crystal  space group  system  method  remark  (−/0) thermodynamic transition level above the valence band edge [eV]
magnesium metaphosphate  C2/c  As replacing O  ML-HSE06  further charges may be stable  4.14
alpha-N2SZr2  -  Ge replacing N  ML-HSE06  further charges may be stable  1.26
magnesium sulphide  Fm-3m  vanadium replacing Mg  ML-r2SCAN with HSE06 band edges  further charges may be stable  3.62
La2Zr2O7  C2/m  Mg on La's site  ML-DD-RSH-CAM  further charges may be stable  2.32
InSe2Y  R-3m  In-site vacancy  ML-HSE06  further charges may be stable  0.00
alarsite (aluminium arsenate)  -  H interstitial  ML-r2SCAN with HSE06 band edges  further charges may be stable  4.36
terbium niobate  P2/c  H interstitial  ML-DD-RSH-CAM  further charges may be stable; 4f levels left out  5.07
ordered AgAlTe1.5S0.5  C2  N replacing S  ML-r2SCAN+rVV10 with HSE06 band edges  further charges may be stable  0.11
Sn2P2Se6  P21/c  N on Se's site  ML-r2SCAN+rVV10 with HSE06 band edges  further charges may be stable  0.08
ordered GaAs0.5P0.5  P-4m2  Mg replacing Ga  ML-r2SCAN with HSE06 band edges  further charges may be stable  0.02
C3H4BN2Cl3  P-1  S on Cl's site  ML-HSE06  further charges may be stable  2.62
AlP3Sr3  Cmce  Si replacing P  ML-r2SCAN+rVV10 with HSE06 band edges  further charges may be stable  0.84
As2CuGa3Se2  P-4m2  Te replacing Se  ML-r2SCAN with HSE06 band edges  further charges may be stable  1.29
BaFFeO4Sr2  I4/mcm  F-site vacancy  ML-HSE06  further charges may be stable  4.09
Ca3Al2As4  C2/c  Na on Ca's site  ML-DD-RSH-CAM  further charges may be stable  0.00
ordered Mg0.25Hg0.75Te  P-43m  Cu replacing Mg  ML-r2SCAN+rVV10 with HSE06 band edges  further charges may be stable  0.14
CaMgGe2O6  C2/c  Sb on Ge's site  ML-HSE06  further charges may be stable  3.82
Ba3O4  Cmcm  O interstitial  ML-HSE06  further charges may be stable  1.36
CN2OSr2  R-3m  antisite N on the O sublattice  ML-r2SCAN with HSE06 band edges  further charges may be stable  2.22
AgHgLiS4Si  I-4  Li-site vacancy  ML-r2SCAN with HSE06 band edges  further charges may be stable  0.32
calcium metavanadate  C2/m  Ga replacing O  ML-r2SCAN with HSE06 band edges  further charges may be stable  3.74
barium fluoride  Fm-3m  H interstitial  ML-r2SCAN with HSE06 band edges  further charges may be stable  5.89
ordered Mg0.4Cd0.6Te0.2S0.8  I-4m2  N replacing Te  ML-r2SCAN+rVV10 with HSE06 band edges  further charges may be stable  0.30
Cs3GaSe3  P21/c  I replacing Se  ML-DD-RSH-CAM  further charges may be stable  3.23